ML-r2SCAN+rVV10 gives LaRh2 (100) [Fd-3m]/FeAl3Si2 (110) [Pbcn], coincidence cell 3 (remark: this method failed a lab check) a work per unit area to separate the interface into two free surfaces of 3.92 J m-2.
ML-r2SCAN+rVV10 predicts that Ti (0001) [P63/mmc]/NaAlSe2 (10-14) [R-3m] (remark: this method failed a lab check) has a work per unit area to separate the interface into two free surfaces of 1.81 J m-2.
ML-r2SCAN+rVV10 gives R3m GeTe(11-20) on I-42d CuPN2(100) (remark: this method failed a lab check) a work per unit area to separate the interface into two free surfaces of 1.38 J m-2.
ML-r2SCAN+rVV10 predicts that Si3N4 (10-10) [P63/m]/TaSb2 (20-1) [C2/m], coincidence cell 2 (remark: this method failed a lab check) has a work per unit area to separate the interface into two free surfaces of 1.39 J m-2.
ML-r2SCAN+rVV10 predicts that Li2Te (111) [Fm-3m]/LaInO3 (110) [Pnma], coincidence cell 2 (remark: this method failed a lab check) has a work per unit area to separate the interface into two free surfaces of 0.96 J m-2.
ML-r2SCAN+rVV10 gives P63/mmc Ta2AlC(0001) on Pnma Sb2S3(101), fit 2 (remark: this method failed a lab check) a work per unit area to separate the interface into two free surfaces of 3.23 J m-2.
ML-r2SCAN+rVV10 gives ZnGeN2 (010) [Pna21]/W (110) [Im-3m] (remark: this method failed a lab check) a work per unit area to separate the interface into two free surfaces of 3.47 J m-2.
ML-r2SCAN+rVV10 gives Cmcm SrSn(001) on I4/mmm MoSi2(001) (remark: this method failed a lab check) a work per unit area to separate the interface into two free surfaces of 1.59 J m-2.
ML-r2SCAN+rVV10 gives SrO (100) [Fm-3m]/NdHg (111) [Pm-3m] (remark: this method failed a lab check) a work per unit area to separate the interface into two free surfaces of 1.06 J m-2.
ML-r2SCAN+rVV10 gives F-43m InAs(110) on Pa-3 MgTe2(100) (remark: this method failed a lab check) a work per unit area to separate the interface into two free surfaces of 0.51 J m-2.
ML-r2SCAN+rVV10 predicts that Zr3GeO8 (001) [I-42m]/NdCd (100) [Pm-3m] (remark: this method failed a lab check) has a work per unit area to separate the interface into two free surfaces of 2.84 J m-2.
ML-r2SCAN+rVV10 predicts that W (110) [Im-3m]/La2Sn2O7 (100) [Fd-3m] (remark: this method failed a lab check) has a work per unit area to separate the interface into two free surfaces of 2.33 J m-2.
ML-r2SCAN+rVV10 gives NdHg (110) [Pm-3m]/LiPd (0001) [P-6m2], coincidence cell 3 (remark: this method failed a lab check) a work per unit area to separate the interface into two free surfaces of 2.82 J m-2.
ML-r2SCAN+rVV10 predicts that YMg (110) [Pm-3m]/BaTiO3 (110) [P4mm], coincidence cell 2 (remark: this method failed a lab check) has a work per unit area to separate the interface into two free surfaces of 2.52 J m-2.
ML-r2SCAN+rVV10 predicts that Nb6C5 (021) [C2/m]/CsPbBr3 (110) [Pm-3m] (remark: this method failed a lab check) has a work per unit area to separate the interface into two free surfaces of 1.18 J m-2.
ML-r2SCAN+rVV10 gives Pm-3m HfRu(111) on P-4m2 AlInP2(100) [zincblende (110)] (remark: this method failed a lab check) a work per unit area to separate the interface into two free surfaces of 3.17 J m-2.
ML-r2SCAN+rVV10 predicts that LaAlO3 (01-12) [R-3c]/CoF2 (110) [P42/mnm] (remark: this method failed a lab check) has a work per unit area to separate the interface into two free surfaces of 1.71 J m-2.
ML-r2SCAN+rVV10 predicts that Pt (111) [Fm-3m]/Tm2O2S (0001) [P-3m1] (remark: this method failed a lab check) has a work per unit area to separate the interface into two free surfaces of 1.42 J m-2.
ML-r2SCAN+rVV10 gives NbSe2 (0001) [P63/mmc]/Ca2OTe (001) [P4/nmm] (remark: this method failed a lab check) a work per unit area to separate the interface into two free surfaces of 0.45 J m-2.
ML-r2SCAN+rVV10 gives BAs (110) [F-43m]/ErMg (110) [Pm-3m], coincidence cell 2 (remark: this method failed a lab check) a work per unit area to separate the interface into two free surfaces of 2.63 J m-2.
ML-r2SCAN+rVV10 gives HfMo2 (110) [Fd-3m]/YP (100) [Fm-3m] (remark: this method failed a lab check) a work per unit area to separate the interface into two free surfaces of 2.69 J m-2.
ML-r2SCAN+rVV10 predicts that Pm-3m CoAl(110) on P21/c Ba2TiO4(010) (remark: this method failed a lab check) has a work per unit area to separate the interface into two free surfaces of 0.77 J m-2.
ML-r2SCAN+rVV10 gives RuSe2 (100) [Pa-3]/V2AlC (0001) [P63/mmc] (remark: this method failed a lab check) a work per unit area to separate the interface into two free surfaces of 3.60 J m-2.
ML-r2SCAN+rVV10 predicts that GdScO3 (001) [Pnma]/HfS2 (0001) [P-3m1] (remark: this method failed a lab check) has a work per unit area to separate the interface into two free surfaces of 0.44 J m-2.